Approximate values: calculated results with some random noise added.

Estimated highest TS energy among impurity hops for vacancy-assisted diffusion of substitutional Si on B sites in zincblende boron nitride (F-43m, -2 charge state) (approximate r2SCAN): about 1.3 eV.
For the unrelaxed work of separation of largely disordered CrHf on amorphous ZrO2 (remark: a learned potential made the glass), approximate r2SCAN yields 5.38 J m⁻².
Result for In0.6875Ga0.3125As0.875P0.125/In0.8125Al0.1875As0.25P0.75 on InP(001), approximate HSE06+SOC level, valence-band edge of In0.6875Ga0.3125As0.875P0.125 above that of In0.8125Al0.1875As0.25P0.75: about 0.4 eV.
The approximate HSE06 result for the binding energy of the complex for Fermi level at the valence band maximum (positive means attraction) of an interstitial H atom next to an interstitial H atom in zircon-type hafnium(IV) silicate is -0.5 eV.
As for a tetragonal HfO2(001)/orthorhombic PdS2(001) junction, the conduction-band edge of HfO2 above that of PdS2 with approximate r²SCAN+rVV10 with HSE06 band edges comes out at about 1.7 eV.
Approximate r²SCAN with hybrid band edges conduction-band edge of Nb0.9Dy0.1O1.75N0.44 above that of 4H-SiC for the a-Nb0.9Dy0.1O1.75N0.44/4H-SiC interface (remark: a learned potential made the glass; this method failed a lab check: barrier for electrons; 4f levels left out): about -0.88 eV.
Approximate r2SCAN puts the E_mig for 3D diffusion for Pt(i) diffusion in indium monophosphide (+1 charge state, unpaired electrons: 1) at 1.11 eV.
Here the ΔSBH for electrons for the P-doped a-Ti0.50Si0.50/Si contact (sample 1, dopant on Si site 8 in the film, coordination 7 Ti + 1 Si) is given by approximate HSE06+SOC as about -0.1 eV.
The approximate r²SCAN (VASP, unrelaxed, k points: 2) dopant segregation energy referenced to the bulk for the In-doped a-Ti0.62(Si,Ge)0.38/Si0.5Ge0.5 interface (sample 3, dopant on Si site 1 in layer 1, coordination 3 Ti + 2 Ge + 1 Si) is about -0.58 eV.
Turning to the AlGaAs (62.5% Al)/InAlP (75% In) heterojunction grown on GaAs(001), the approximate HSE06+SOC conduction-band edge of In0.75Al0.25P above that of Al0.625Ga0.375As amounts to about -0.2 eV.
For reference, the approximate HSE06+SOC conduction-band edge of In0.0625Al0.9375As0.625P0.375 above that of In0.1875Al0.8125As0.125P0.875 for the In0.1875Al0.8125As0.125P0.875/In0.0625Al0.9375As0.625P0.375 heterojunction grown on GaAs(001) is 0.16 eV.
Q: What is the approximate r²SCAN+rVV10 with HSE06 band edges valence-band edge of Mo0.25W0.75S2 above that of PtSeTe for a bilayer with PtSeTe on top of Mo0.25W0.75S2 (remark: this method failed a lab check: barrier for holes)? A: -1.09 eV.
If approximate HSE06 is used for Sr on Hf's site next to Sr on Hf's site in HfO2 (Pca21) (remark: the host may rearrange around Sr_Hf–Sr_Hf(+2)), the resulting metastable Ec − ε(+2/+1) is about 5.4 eV.
Estimated energy difference ΔE for As-site substitution in the first Al0.25Ga0.75As atomic layer, measured from the main interface site for substitutional S on the As site at the Al0.25Ga0.75As/GaAs(001) interface (1.56×10¹⁴ per cm²) (approximate HSE06): -0.05 eV.
Density functional theory with approximate r²SCAN (VASP, relaxed, k points: 4) puts the ΔSBH for electrons for a-Ti0.50Ge0.50/Ge interface model 1 with Se_Ge in plane 4 (site 1, 4 Ge in the first shell) at about -0.58 eV.
